All results below come from a machine-learned surrogate that estimates what the named method would give; none is a calculation or measurement. Some random noise has been added.

What does estimated HSE06 give for the binding energy of the added interstitial of the complex formed when a single vanadium interstitial joins a vacancy with three Sn on neighbouring lattice sites in Si (remark: all defects neutral)? 2.5 eV.
[estimated HSE06] The pairing energy (isolated neutral defects minus neutral pair, positive if bound) for the Li interstitial with an extra C atom between lattice sites as its nearest neighbour in Ge (Fd-3m) is about 1.2 eV.
Estimated HSE06 puts the overall binding energy for a vacant site bordered by three B and one Ge in substitutional positions in Si (Fd-3m) (remark: all defects neutral) at 2.5 eV.
Modelling the vanadium interstitial trapped by a monovacancy with four S substituted in its first shell in Si with estimated HSE06, one finds that the interstitial trapping energy (energy before capture minus energy after, neutral charge states throughout) is 0.4 eV.
